Neural-network predictions for materials that may not exist (not calculations).

[ML-r2SCAN with HSE06's shift] amorphous S45Sb32Ge23 (remark: a learned potential made the glass; this method failed a lab check): estimated Tauc gap = 0.80 eV